Estimates from a network trained on simulations for materials that may not exist (not calculations):

ML-r2SCAN+rVV10 run on HgMoO4 (P21/c) finished: hole DOS effective mass = 3.81 m₀
ML-DFT (r2SCAN) run on AsSeYZn (R-3m, #166) finished: hole DOS effective mass = 1.32 m₀
ML-DFT (r2SCAN) run on Nb3O8Ru (P2_1/c, #14) finished: hole DOS effective mass = 4.7 m₀
ML-r2SCAN+rVV10 run on LiLuMg2Cd4Te8 (P-3m1) finished: hole DOS effective mass = 1.73 m₀
ML-DFT (r2SCAN) run on F5NpPr (Immm, #71) finished: hole DOS effective mass = 16.7 m₀
ML-r2SCAN+U run on BaPbCr2O5 (P4/nmm) finished: hole DOS effective mass = 5.2 m₀
ML-DFT (r2SCAN) run on AuF6Ta (R-3, #148) finished: hole DOS effective mass = 13.9 m₀
ML-DFT (r2SCAN) run on Na2HfGeO5 (P4/nmm) finished: hole DOS effective mass = 3.85 m₀
ML-r2SCAN+rVV10 run on Bi2MgSe4 (Fd-3m, #227) finished: hole DOS effective mass = 4.8 m₀
ML-r2SCAN+rVV10 run on As10Ba8Ca6K3Rb3Te2 (P4mm, #99) finished: hole DOS effective mass = 3.16 m₀
ML-r2SCAN+rVV10 run on Ho2O13Te5 (P-1, #2) finished: hole DOS effective mass = 2.90 m₀
ML-DFT (r2SCAN) run on FeGe5Li10S20Zn4 (C2, #5) finished: hole DOS effective mass = 7.3 m₀
ML-r2SCAN+rVV10 run on HNa (Fm-3m, #225) finished: hole DOS effective mass = 5.3 m₀
ML-r2SCAN+rVV10 run on C8H7NaO2S (P21/c) finished: hole DOS effective mass = 8.8 m₀
ML-DFT (r2SCAN) run on AsCsF6 (R-3, #148) finished: hole DOS effective mass = 36.6 m₀
ML-DFT (r2SCAN) run on CoMnSiO4 (Pnn2) finished: hole DOS effective mass = 9.0 m₀
ML-r2SCAN+rVV10 run on Al2SeSn (I-42d, #122) finished: hole DOS effective mass = 1.90 m₀
ML-r2SCAN+rVV10 run on Br6Fr2KRb3 (C2/m, #12) finished: hole DOS effective mass = 7.6 m₀
ML-r2SCAN+rVV10 run on Sn14H6Cl2CuN2O8 (P-1) finished: hole DOS effective mass = 3.60 m₀
ML-r2SCAN+rVV10 run on HTaTe2 (R3m, #160) finished: hole DOS effective mass = 2.17 m₀
ML-DFT (r2SCAN) run on CrN4Na6 (P4_2/nmc, #137) finished: hole DOS effective mass = 5.9 m₀
ML-DFT (r2SCAN) run on BeN2O6 (R-3, #148) finished: hole DOS effective mass = 14.1 m₀
ML-r2SCAN+rVV10 run on ordered ZnTe0.25S0.75 (P3_1, #144) finished: hole DOS effective mass = 1.43 m₀
ML-DFT (r2SCAN) run on CaGe2MgS6 (C2/c, #15) finished: hole DOS effective mass = 2.00 m₀